ScOBr homobilayer by ML-r²SCAN+rVV10 (remark: this method failed a lab check) => ideal work of separation 0.213 J/m^2
V$_2$BrS$_4$ homobilayer by ML-r²SCAN+rVV10 (remark: this method failed a lab check) => ideal work of separation 0.315 J/m^2
SbI$_2$ homobilayer by ML-r²SCAN+rVV10 (remark: this method failed a lab check) => ideal work of separation 0.208 J/m^2
CrSbS$_4$ homobilayer by ML-r²SCAN+rVV10 (remark: this method failed a lab check) => ideal work of separation 0.272 J/m^2
As$_2$SbO$_5$(OH) homobilayer by ML-r²SCAN+rVV10 (remark: this method failed a lab check) => ideal work of separation 0.275 J/m^2
bilayer SiCl3 by ML-r²SCAN+rVV10 (remark: this method failed a lab check) => ideal work of separation 0.135 J/m^2
Na$_2$Ge(OH)$_6$ homobilayer by ML-r²SCAN+rVV10 (remark: this method failed a lab check) => ideal work of separation 0.451 J/m^2
bilayer GeTe by ML-r²SCAN+rVV10 (remark: this method failed a lab check) => ideal work of separation 0.343 J/m^2
VOCl$_2$ homobilayer by ML-r²SCAN+rVV10 (remark: this method failed a lab check) => ideal work of separation 0.215 J/m^2
AgBiP$_2$Se$_6$ homobilayer by ML-r²SCAN+rVV10 (remark: this method failed a lab check) => ideal work of separation 0.262 J/m^2
Nb$_2$AgS$_4$ homobilayer by ML-r²SCAN+rVV10 (remark: this method failed a lab check) => ideal work of separation 0.406 J/m^2
NbOCl$_2$ homobilayer by ML-r²SCAN+rVV10 (remark: this method failed a lab check) => ideal work of separation 0.218 J/m^2
bilayer YPSe3 by ML-r²SCAN+rVV10 (remark: this method failed a lab check) => ideal work of separation 0.241 J/m^2
TiOBr homobilayer by ML-r²SCAN+rVV10 (remark: this method failed a lab check) => ideal work of separation 0.232 J/m^2
Sb$_2$S$_2$O homobilayer by ML-r²SCAN+rVV10 (remark: this method failed a lab check) => ideal work of separation 0.352 J/m^2
bilayer PdBi2Se4 by ML-r²SCAN+rVV10 (remark: this method failed a lab check) => ideal work of separation 0.385 J/m^2
bilayer Ti2SbTe2 by ML-r²SCAN+rVV10 (remark: this method failed a lab check) => ideal work of separation 0.382 J/m^2
VAgP$_2$S$_6$ homobilayer by ML-r²SCAN+rVV10 (remark: this method failed a lab check) => ideal work of separation 0.249 J/m^2
CoTe$_2$ homobilayer by ML-r²SCAN+rVV10 (remark: this method failed a lab check) => ideal work of separation 0.786 J/m^2
NdSb$_2$Te$_4$ homobilayer by ML-r²SCAN+rVV10 (remark: this method failed a lab check) => ideal work of separation 0.329 J/m^2
Sr$_3$AsSe$_4$Cl homobilayer by ML-r²SCAN+rVV10 (remark: this method failed a lab check) => ideal work of separation 0.296 J/m^2
KC$_3$H$_3$O$_3$ homobilayer by ML-r²SCAN+rVV10 (remark: this method failed a lab check) => ideal work of separation 0.223 J/m^2
TaNiTe$_3$ homobilayer by ML-r²SCAN+rVV10 (remark: this method failed a lab check) => ideal work of separation 0.351 J/m^2
bilayer NbTe$_2$ (space group 160) by ML-r²SCAN+rVV10 (remark: this method failed a lab check) => ideal work of separation 0.452 J/m^2